Surrogate-model predictions

- 4H-carborundum [P63mc, no. 186], migration of the N interstitial, triply negative: surrogate DFT (r2SCAN) migration barrier 2.51 eV
- α-quartz germanium(IV) oxide [P3121, no. 152], migration of the S interstitial, doubly negative: estimated DFT (r2SCAN) migration barrier 0.54 eV